cubic Ir (iridium) (space group #225), dilute W dopant
functional: ML-DFT (r2SCAN)
heat of solution with respect to the pure elemental solute: -1.21 eV